crystal & space group & functional & result \\
\hline
triclinic Mo8MgBa7O32 & P1 & ML-B3LYP & electronic part of the relative permittivity (ε_el) 3.0 \\
hexagonal YSr2F7 & P63/mmc & ML-r²SCAN & r2SCAN electronic dielectric constant 2.3 \\
monoclinic InMn5Ba5O16 & P21/m & ML-HSE06 & electronic part of the relative permittivity (ε_el) 4.5 \\
orthorhombic MoBaF5 & P212121 & ML-r2SCAN+U and HSE06 & electronic part of the relative permittivity (ε_el) 2.5 \\
monoclinic lithium molybdate (Li2MoO4) & C2/m & ML-r²SCAN & r2SCAN electronic dielectric constant 3.1 \\
tetragonal InZnSbSe4 & I-4 & ML-HSE06 & electronic part of the relative permittivity (ε_el) 7.8 \\
Na4ScIn3S8 & R-3m & ML-HSE06 & electronic part of the relative permittivity (ε_el) 5.4 \\
rhombohedral InCrO3 & R-3 & ML-HSE06, on the structure from r2SCAN+U & electronic part of the relative permittivity (ε_el) 4.5 \\
monoclinic Sn2Sr5N6 & C2/c & ML-HSE06 & electronic part of the relative permittivity (ε_el) 5.4 \\
orthorhombic DySI & Pmmn & ML-HSE06 & electronic part of the relative permittivity (ε_el) 4.4 \\
triclinic Al4BeMgCuLi3Se2S8 & P1 & ML-r²SCAN & r2SCAN electronic dielectric constant 4.6 \\
monoclinic Ni12Cd2MgO15 & C2/m & ML-r2SCAN+U and HSE06 & electronic part of the relative permittivity (ε_el) 4.9 \\
BaMg2As2 & P-3m1 & ML-r2SCAN and r2SCAN+rVV10 & electronic part of the relative permittivity (ε_el) 7.9 \\
NH6AsO4 & I-42d & ML-r²SCAN & r2SCAN electronic dielectric constant 2.5 \\
monoclinic BiPS3 & P21 & ML-r²SCAN & r2SCAN electronic dielectric constant 8 \\
hexagonal AgRbTe & P63/mmc & ML-HSE06 & electronic part of the relative permittivity (ε_el) 6.0 \\